The following values are all machine-learning estimates of the named functional's results, rather than calculations or measurements. Some random noise has been added.

At the ML-predicted hybrid DFT (HSE06) level, the binding energy Eb for neutral pair from neutral constituents (energy cost of separating the pair) for bromine incorporated on the oxygen sublattice adjacent to the oxygen vacancy in ferroelectric orthorhombic HfO2 is -0.3 eV.
Applied to a pair made of a substitutional Si impurity at the O site and a substitutional Ti impurity at the Be site in bromellite (beryllium monoxide), ML-predicted hybrid DFT (HSE06) gives the association energy (neutral pair from neutral constituents, energy released on pairing) as 3.43 eV.
For a fluorine interstitial defect next to silicon replacing phosphorus in zinc blende GaP, the ML-predicted hybrid DFT (HSE06) binding energy (positive if they attract) (between neutral defects) is about 1.60 eV.
Here the binding energy (positive if they attract) (between neutral defects) for a N_Se-Li_i pair in 2H-tungsten diselenide is given by ML-predicted hybrid DFT (HSE06) as about 1.96 eV.
In ML-predicted hybrid DFT (HSE06), the binding energy (positive if they attract) (between neutral defects) associated with the vacancy–lanthanum complex (VSi–LaSi) in zircon-type HfSiO<sub>4</sub> is 1.42 eV.
Here the binding energy (positive if they attract) (between neutral defects) for the Bi_{O}-Ni_{i} associate in wurtzite zinc oxide (P63mc, No. 186) is given by ML-predicted hybrid DFT (HSE06) as about 2.1 eV.
Evaluating the pairing energy (neutral pair from neutral constituents, energy cost of separating the pair) for an interstitial zinc atom adjacent to sulfur-site bromine in molybdenite (MoS2) (P63/mmc, #194) with ML-predicted hybrid DFT (HSE06) gives 0.4 eV.
In the case of the (V_Mg–Ca_Mg) defect complex in magnesium monoxide, the complex binding energy (neutral pair from neutral constituents, positive means attraction) from ML-predicted hybrid DFT (HSE06) is 0.1 eV.
Checked the ML-predicted hybrid DFT (HSE06) binding energy Eb (positive = bound) for neutral pair from neutral constituents for the As-Cu pair (As_O–Cu_i) in cubic Y2O3 (#206) and got 4.1 eV.
According to ML-predicted hybrid DFT (HSE06), the pairing energy for neutral defects (energy cost of separating the pair) for a complex of a Sb-on-O substitution and an interstitial Zn atom in tetragonal strontium titanate (I4/mcm) equals 2.8 eV.
The entry for C on O's site next to interstitial C in HfO2 (Pca21) records the ML-predicted hybrid DFT (HSE06) pairing energy for neutral defects (energy cost of separating the pair) as 3.5 eV.
Applied to an extra B atom on the monolayer and Cu substituting for Mo side by side in 1L-MoSe$_{2}$ (remark: all defects neutral), ML-predicted hybrid DFT (HSE06) gives the pair binding energy as 3.0 eV.
Note that the ML-predicted hybrid DFT (HSE06) E_b (positive means attraction) for neutral defects for a C–F defect pair (C_Zr–F_i) in baddeleyite (O2Zr) is 0.94 eV.
The ML-predicted hybrid DFT (HSE06) binding energy (positive if they attract) (between neutral defects) for Au on Zr's site next to interstitial Ti in ZrSiO4 (I41/amd) is 8.1 eV.
